These calculated values have been blurred a little, so none is exact.

Our approximate DFT-HSE06 estimate of the substitutional impurity energy in the second atomic plane of silicon, referenced to the principal interface site for B in place of Si at the interface of GaP on Si(001) (1.69×10¹⁴ per cm²) is 0.0 eV.
Q: What is the approximate DFT-r2SCAN substitutional impurity energy in the second atomic plane of silicon, referenced to the principal interface site for a substitutional Tl impurity (Ge or Si site) at the Si0.75Ge0.25-on-Si(001) interface (1.69×10¹⁴ per cm²) (remark: the alloy is an ordered stand-in)? A: 0.07 eV.
Approximate DFT-r2SCAN site energy when replacing gallium in the interior of GaSb, with the main interface site taken as zero for Sc in place of Ga at the interface of InAs on GaSb(001) (1.33×10¹⁴ per cm²): 0.1 eV.
For the relative energy when substituting for In in the first InP atomic layer (main interface site = 0) for the B-on-Al or B-on-In substitutional defect at the interface of In0.5Al0.5As on (001) InP (1.43×10¹⁴ per cm²), the approximate DFT-r2SCAN value is 0.1 eV.
The approximate DFT-r2SCAN number for the site energy when replacing germanium in the interior of Si0.5Ge0.5, with the main interface site taken as zero of Tl in place of Ge or Si at the interface of Si0.5Ge0.5 on Si(001) (1.69×10¹⁴ per cm²) (remark: the alloy is an ordered stand-in) is about 0.0 eV.
Estimated energy of the interstitial configuration at the interface, measured from the primary interface site for an interstitial fluorine atom at the interface of Al0.25Ga0.75As grown on (001)-oriented GaAs (1.56×10¹⁴ per cm²) (approximate DFT-r2SCAN): about 0.0 eV.
